Machine-learning estimates, not calculations

compound	method	remark	result
tetragonal MoO2(101) with a SmRh(111) overlayer	ML-r2SCAN+rVV10	-	ideal work of separation (W_sep) 3.41 J m-2
BaWO4(001) (scheelite type)/Sc(0001) interface	ML-r2SCAN+rVV10	this method failed a lab check: a work of adhesion's change between two substrates	separation work 1.94 J m-2
BaSe3(100) with a MgI2(0001) overlayer	ML-r2SCAN+rVV10	-	ideal work of separation (W_sep) 0.2 J m-2
Be(0001) with a LaH2(111) overlayer	ML-r2SCAN+rVV10	-	ideal work of separation (W_sep) 2.05 J m-2
Pnnm InS(010) on Fm-3m CsF(110)	ML-r2SCAN+rVV10	-	ideal work of separation (W_sep) 0.23 J m-2
Pm-3m MgAu(100) on Im-3m Ta(111)	ML-r2SCAN+rVV10	-	ideal work of separation (W_sep) 3.53 J m-2
Sb2Se3(100) with a BiTi8O7(010) overlayer	ML-r2SCAN+rVV10	this method failed a lab check: work of separation	ideal work of separation (W_sep) 0.63 J m-2
P4/nmm LaSF(001) on Pm-3m CsCl(110)	ML-r2SCAN+rVV10	-	ideal work of separation (W_sep) 0.31 J m-2
CuBSe2(110) with a RbSmS2(10-14) overlayer	ML-r2SCAN+rVV10	-	ideal work of separation (W_sep) 0.38 J m-2
BaPd(010) with a NbIr(101) overlayer	ML-r2SCAN+rVV10	-	ideal work of separation (W_sep) 1.89 J m-2
HfN(100) with a Pt2Si(100) overlayer	ML-r2SCAN+rVV10	-	ideal work of separation (W_sep) 2.72 J m-2
HfC(100) with an ErAs(100) overlayer	ML-r2SCAN+rVV10	-	ideal work of separation (W_sep) 1.17 J m-2